Estimated by a model fitted to DFT

Formula & Symmetry & Case & Functional & Remark & Result \\
\hline
gallium arsenide & - & W replacing Ga paired with C replacing As & ML-HSE06 & shallow levels aren't counted & transition level above valence band (0/-1) 1.31 eV \\
cubic calcium fluoride & - & H interstitial defect paired with Ta replacing Ca & ML-estimated HSE06 & shallow levels aren't counted & transition level above valence band (0/-1) 8.46 eV \\
aluminum nitride & - & O interstitial defect paired with Sn replacing Al & ML-HSE06 & shallow levels aren't counted & transition level above valence band (-1/-3) 5.3 eV \\
bixbyite indium(III) oxide & Ia$\bar{3}$ & Co interstitial defect paired with Mn replacing In & ML-estimated HSE06 & shallow levels aren't counted & transition level above valence band (+2/+1) 2.02 eV \\
cubic boron arsenide & - & Ni interstitial defect paired with a H interstitial defect & estimated HSE06 & shallow levels aren't counted & transition level above valence band (0/-1) 0.89 eV \\
monoclinic hafnia & P2$_1$/c & Be interstitial defect paired with the O vacancy & ML-HSE06 & shallow levels aren't counted & transition level above valence band (-1/-2) 5.34 eV \\
beta-Ga2O3 & C2/m & Si on Ga's site next to interstitial N & ML-estimated HSE06 & shallow levels aren't counted & transition level above valence band (+3/+2) 0.94 eV \\
rutile germania & P4$_2$/mnm & Mn interstitial defect paired with the Ge vacancy & ML-HSE06 & shallow levels aren't counted & transition level above valence band (-1/-2) 2.49 eV \\
β-Si3N4 & P63/m & Se on N's site next to a vacancy of Si & ML-predicted HSE06 & shallow levels aren't counted & transition level above valence band (-1/-2) 2.98 eV \\
silicon & - & Co interstitial defect paired with a substitutional C atom & ML-predicted HSE06 & shallow levels aren't counted & transition level above valence band (+1/0) 0.9 eV \\
monoclinic zirconium dioxide & P2$_1$/c & Mo replacing Zr paired with In replacing Zr & ML-HSE06 & shallow levels aren't counted & transition level above valence band (0/-1) 3.48 eV \\
IGZO & P2/m & Hf replacing In paired with Cd replacing Ga, modeled as an ordered alloy & ML-predicted HSE06 & shallow levels aren't counted & transition level above valence band (+1/0) 0.38 eV \\